Machine-learning estimates, not calculations

orthorhombic ScGe (001)/cubic Ta (110) interface / ML-r2SCAN+rVV10 / ideal work of separation (W_sep) 3.07 J m⁻²
Pnma Ir2Si(001) on R3m NiS(11-20) / ML-r2SCAN+rVV10 / ideal work of separation (W_sep) 2.31 J m⁻²